Calculated results with some random noise added

{"formula": "alpha-GaN", "case": "nearest-neighbor pair of Mg in place of one Ga atom and substitutional Li on the Ga sublattice", "xc": "approximate HSE06", "binding energy (positive if they attract) (Fermi level at mid-gap) [eV]": -0.71}